{"formula": "Ba₂Ca₃Ge₂N₆", "sg": "C2/c", "case": "(001) surface plane", "xc": "ML-r2SCAN", "surface energy per unit area [J/m2]": 0.9}
{"formula": "MgScTaMoO8", "sg": "C2/m", "xc": "ML-r2SCAN", "r2SCAN-BTE orientationally averaged lattice thermal conductivity at 300 K in the isotopically pure limit [W m⁻¹ K⁻¹]": 4}
{"formula": "amorphous C47Sr47H6 at 2.418 g/cm³", "xc": "ML-r²SCAN+rVV10", "remark": "a learned potential made the glass", "formation energy [eV per atom]": -0.1}
{"formula": "Bi₂CuSbSe₅", "sg": "Pnma", "case": "(001) surface plane", "xc": "ML-r²SCAN+rVV10", "surface energy per unit area [J/m2]": 0.3}
{"formula": "melt-quenched amorphous W₄₃As₁₈Te₁₈Se₂₁ (at.%)", "xc": "ML-r²SCAN+rVV10", "remark": "a learned potential made the glass", "E-modulus [GPa]": 60}
{"formula": "Li₃TlF₆", "sg": "Pna2₁", "xc": "ML-r²SCAN and r²SCAN+rVV10", "static dielectric constant κ": 10}
{"formula": "RbTlCeCl6", "sg": "P-31c", "case": "(10-10) surface", "xc": "ML-r²SCAN+rVV10", "VBM depth below vacuum [eV]": 6.7}
{"formula": "BiRuF7", "sg": "P41212", "xc": "ML-r2SCAN", "clamped-ion permittivity ε_∞ computed with the r2SCAN functional": 3.3}
{"formula": "UCuNi₄C₄", "sg": "P1̄", "xc": "ML-r2SCAN", "formation enthalpy [eV per atom]": 0.0}
{"formula": "melt-quenched amorphous Hf₂₆Ge₂₄Se₅₀ (at.%)", "xc": "ML-r²SCAN+rVV10", "remark": "a learned potential made the glass", "E-modulus [GPa]": 46}
{"formula": "Os (0001)/Zr-terminated SrZrO₃ (101)", "xc": "ML-r²SCAN+rVV10", "remark": "this method failed a lab check", "interface separation energy [J/m2]": 1.6}
{"formula": "V (110)/Sc₂Si₂O₇ (111)", "xc": "ML-r²SCAN+rVV10 with HSE06 band edges", "n-type barrier height [eV]": 1.8}